ML estimates for possibly hypothetical materials (not calculations).

We ran ML-r2SCAN meta-GGA on amorphous cobalt-iron (80 at.% Co and 20 at.% Fe) (remark: a learned potential made the glass) and found that its mean coordination number (MCN) is 13.
When melt-quenched amorphous Ge0.53S0.47 is calculated with ML-r²SCAN+rVV10 (remark: a learned potential made the glass), the mean coordination number (MCN) is 3.
When a-Co0.59Hf0.25B0.16 is calculated with ML-r2SCAN meta-GGA (remark: a learned potential made the glass), the mean coordination number (MCN) is 12.
When melt-quenched amorphous Fe0.52B0.48 (mass density 2.110 g cm⁻³) is calculated with ML-r²SCAN+rVV10 (remark: a learned potential made the glass; the potential biases the coordination), the mean coordination number (MCN) is 9.
We ran ML-r²SCAN+rVV10 on melt-quenched amorphous Te0.41Ga0.4Ge0.19 (remark: a learned potential made the glass) and found that its mean coordination number (MCN) is 4.
We ran ML-r²SCAN+rVV10 on melt-quenched amorphous Se0.46In0.32Te0.22 (remark: a learned potential made the glass) and found that its mean coordination number (MCN) is 3.
When melt-quenched amorphous C0.93Ba0.07 is calculated with ML-r2SCAN meta-GGA (remark: a learned potential made the glass), the mean coordination number (MCN) is 6.
When melt-quenched amorphous Te0.47Ge0.4Co0.13 is calculated with ML-r²SCAN+rVV10 (remark: a learned potential made the glass), the mean coordination number (MCN) is 4.
When melt-quenched amorphous B0.67Y0.18Si0.15 is calculated with ML-r2SCAN meta-GGA (remark: a learned potential made the glass), the mean coordination number (MCN) is 9.
When amorphous Se33S67 is calculated with ML-r²SCAN+rVV10 (remark: a learned potential made the glass), the mean coordination number (MCN) is 2.
We ran ML-r2SCAN meta-GGA on a-Fe0.66Nb0.22B0.12 (remark: a learned potential made the glass) and found that its mean coordination number (MCN) is 12.
When a-Ni0.63Y0.29Fe0.08 is calculated with ML-r2SCAN meta-GGA (remark: a learned potential made the glass), the mean coordination number (MCN) is 12.
We ran ML-r²SCAN+rVV10 on melt-quenched amorphous Te0.5Sb0.33Sn0.17 (remark: a learned potential made the glass) and found that its mean coordination number (MCN) is 3.
We ran ML-r²SCAN+rVV10 on melt-quenched amorphous Sn0.54Se0.26In0.2 (remark: a learned potential made the glass) and found that its mean coordination number (MCN) is 4.
When melt-quenched amorphous silicon-nitrogen (59 at.% Si and 41 at.% N, mass density 1.638 g cm⁻³) is calculated with ML-r²SCAN+rVV10 (remark: a learned potential made the glass; the potential biases the coordination), the mean coordination number (MCN) is 4.
When melt-quenched amorphous Se0.58Si0.36Ag0.06 is calculated with ML-r²SCAN+rVV10 (remark: a learned potential made the glass), the mean coordination number (MCN) is 3.